Ag₂In₂Se₃S (space group No. 5), strontium dopant on a silver site (Sr_Ag) | ML-r2SCAN+rVV10 with HSE06 band edges (remark: further charges may be stable) | donor level (+1/0) above Ev: 1.12 eV
a-(Nb₂O₅)₀.₃₄₄(TiO₂)₀.₃₈₂(Ta₂O₅)₀.₁₈₃(SiO₂)₀.₀₉₂ | ML-DFT (r2SCAN) (remark: a learned potential made the glass) | dielectric constant κ (static): 21.7
a-Ge₂₈Si₃₅S₃₇ (at.%) | ML-DFT (r2SCAN) (remark: a learned potential made the glass) | dielectric constant κ (static): 11.6
SbAgPtS₃ (space group No. 19) | ML-DFT (r2SCAN) (remark: without LO-TO splitting) | top zone-centre optical mode: 383 1/cm